SrF₂ (110) [Fm3̄m] grown on ScTaO₄ (010) [P2/c]; ML-r²SCAN+rVV10 with HSE06 band edges; VBO (film − the substrate): -2.30 eV
SrAl₄O₇ (100) [C2/c] grown on MgPSe₃ (0001) [R3̄]; ML-r²SCAN+rVV10 with HSE06 band edges; VBO (film − the substrate): 0.08 eV